These calculated values have been blurred a little, so none is exact

[approximate HSE06] corundum (alumina), carbon substituting for oxygen adjacent to titanium substituting for aluminum (C_O–Ti_Al): transition level below conduction band (-1/-2) = 1.38 eV